{"formula": "Cu3Au(111) on Ta2O5(110) (B-type pentoxide structure)", "xc": "ML-r2SCAN+rVV10", "remark": "this method failed a lab check", "work of separation W_sep [J/m^2]": 0.9}
{"formula": "Sc(0001) on TiSi(210) (FeB structure)", "xc": "ML-r2SCAN+rVV10", "remark": "this method failed a lab check", "work of separation W_sep [J/m^2]": 3.1}
{"formula": "Sb(0001) on top of rock salt-structured VC(110)", "xc": "ML-r2SCAN+rVV10", "remark": "this method failed a lab check", "work of separation W_sep [J/m^2]": 1.7}
{"formula": "Ir(111) on top of Mo-terminated tungsten carbide-structured MoC(0001)", "xc": "ML-r2SCAN+rVV10", "remark": "this method failed a lab check", "work of separation W_sep [J/m^2]": 5.9}
{"formula": "In(101) on top of rock salt-structured LiCl(001)", "xc": "ML-r2SCAN+rVV10", "remark": "this method failed a lab check", "work of separation W_sep [J/m^2]": 0.2}
{"formula": "Co(0001) on top of olivine-structured Mg2SiO4(100)", "xc": "ML-r2SCAN+rVV10", "remark": "this method failed a lab check", "work of separation W_sep [J/m^2]": 1.0}
{"formula": "Au(001) on top of shcherbinaite-structured V2O5(001)", "xc": "ML-r2SCAN+rVV10", "remark": "this method failed a lab check", "work of separation W_sep [J/m^2]": 0.6}
{"formula": "Cd(0001) on top of α-MoB-structured WB(112)", "xc": "ML-r2SCAN+rVV10", "remark": "this method failed a lab check", "work of separation W_sep [J/m^2]": 1.7}
{"formula": "Tl(0001) on top of rock salt-structured VN(110)", "xc": "ML-r2SCAN+rVV10", "remark": "this method failed a lab check", "work of separation W_sep [J/m^2]": 1.5}
{"formula": "Re(0001) on top of K2NiF4-structured Sr2TiO4(001)", "xc": "ML-r2SCAN+rVV10", "remark": "this method failed a lab check", "work of separation W_sep [J/m^2]": 1.1}
{"formula": "Pd(111) on top of Ta-terminated ε-Fe2N-structured Ta2N(0001)", "xc": "ML-r2SCAN+rVV10", "remark": "this method failed a lab check", "work of separation W_sep [J/m^2]": 5.7}
{"formula": "Ce(111) on top of V-terminated 211 MAX-structured V2AlC(0001)", "xc": "ML-r2SCAN+rVV10", "remark": "this method failed a lab check", "work of separation W_sep [J/m^2]": 3.4}
{"formula": "Mo(110) on top of Zr-terminated 211 MAX-structured Zr2SnC(0001)", "xc": "ML-r2SCAN+rVV10", "remark": "this method failed a lab check", "work of separation W_sep [J/m^2]": 4.5}
{"formula": "Tl(0001) on LaAlO3(10−14) (rhombohedral perovskite structure)", "xc": "ML-r2SCAN+rVV10", "remark": "this method failed a lab check", "work of separation W_sep [J/m^2]": 0.5}
{"formula": "RuAl(110) on LiTaO3(11−20) (lithium niobate structure)", "xc": "ML-r2SCAN+rVV10", "remark": "this method failed a lab check", "work of separation W_sep [J/m^2]": 1.6}
{"formula": "AgMg(110) on S-ended Ti2SC(0001) (211 MAX structure)", "xc": "ML-r2SCAN+rVV10", "remark": "this method failed a lab check", "work of separation W_sep [J/m^2]": 1.8}
{"formula": "Bi(0001) on top of delafossite-structured PtCoO2(01−12)", "xc": "ML-r2SCAN+rVV10", "remark": "this method failed a lab check", "work of separation W_sep [J/m^2]": 0.9}
{"formula": "Cu(001) on top of spinel-structured ZnAl2O4(001)", "xc": "ML-r2SCAN+rVV10", "remark": "this method failed a lab check", "work of separation W_sep [J/m^2]": 1.0}
{"formula": "Ni(111) on top of MnP-structured IrSi(011)", "xc": "ML-r2SCAN+rVV10", "remark": "this method failed a lab check", "work of separation W_sep [J/m^2]": 3.8}
{"formula": "Au(111) on top of berlinite-structured AlPO4(10−12)", "xc": "ML-r2SCAN+rVV10", "remark": "this method failed a lab check", "work of separation W_sep [J/m^2]": 0.4}
{"formula": "Pd(111) on top of lithiophosphate-structured Li3PO4(010)", "xc": "ML-r2SCAN+rVV10", "remark": "this method failed a lab check", "work of separation W_sep [J/m^2]": 0.7}
{"formula": "Ag(001) on top of bixbyite-structured Sc2O3(110)", "xc": "ML-r2SCAN+rVV10", "remark": "this method failed a lab check", "work of separation W_sep [J/m^2]": 0.8}
{"formula": "Ca(111) on top of fluorite-structured CoSi2(111)", "xc": "ML-r2SCAN+rVV10", "remark": "this method failed a lab check", "work of separation W_sep [J/m^2]": 2.8}
{"formula": "Rh(111) on TiSi2(001) (C54 structure)", "xc": "ML-r2SCAN+rVV10", "remark": "this method failed a lab check", "work of separation W_sep [J/m^2]": 5.2}